Surrogate-model predictions for materials that may not exist

[ML-r2SCAN+rVV10] MoTlCl6 (C2/c): ΔHf = -1.11 eV atom⁻¹
[ML-r2SCAN+rVV10] YSbS (I4mm): ΔHf = -1.61 eV atom⁻¹